Approximate values: calculated results with some random noise added.

The hole barrier from the lower sheet into the upper obtained with approximate r²SCAN+rVV10 with HSE06 band edges for the ZrNBr/phosphorene vdW heterojunction (remark: this method failed a lab check: barrier for holes) is 1.3 eV.
Result for Si0.5Ge0.5 on (001) Si with Sn substitution for either Ge or Si at the interface (1.69×10¹⁴/cm²) (remark: the alloy is an ordered stand-in), approximate DFT (r2SCAN) level, energy relative to the main interface site (in place of Si, in the sixth atomic layer of Si): about 0.05 eV.
[approximate r²SCAN+rVV10] The work of separation for Fm-3m Co(100) on F-43m ZnS(100) (remark: this method failed a lab check: work of separation) is 2.15 J/m².
For a system consisting of the MoSSe/ZrSe2 vdW heterojunction (remark: this method failed a lab check: barrier for holes), the approximate r²SCAN+rVV10 with HSE06 band edges hole barrier from the lower sheet into the upper is about -0.49 eV.
System: P diffusing interstitially in rhombohedral lanthanum aluminate (R-3c, no. 167, 5+ charge state) (remark: r2SCAN's barrier changed by +0.54 eV from the smaller supercell to the larger, so it may not be converged in the cell's size); functional: approximate DFT (r2SCAN); migration barrier (in all three dimensions): about 1.6 eV.
With approximate r²SCAN+rVV10 with HSE06 band edges, the valence offset (film less substrate) for the GaP(110) [F-43m]/Y6WO12(01-12) [R-3] heterojunction is about 2.0 eV.
Checked the approximate HSE06 with spin–orbit coupling hole barrier from the first layer into the second for the InGaP (In fraction 0.1875)–InAlP (In fraction 0.5) heterointerface, strained to GaAs (001) and got 0.5 eV.
When Pm-3m Cu3Au(100) on Pbca HfO2(010) (remark: this method failed a lab check: a barrier's change between two metals on one substrate) is treated with approximate r²SCAN+rVV10 with HSE06 band edges, the hole barrier is 4.93 eV.
We report the approximate HSE06 with spin–orbit coupling hole barrier from the first layer into the second for the GaAsSb (Sb fraction 0.5625)–Al0.125Ga0.875As0.1875Sb0.8125 heterointerface, strained to InP (001) as -0.12 eV.
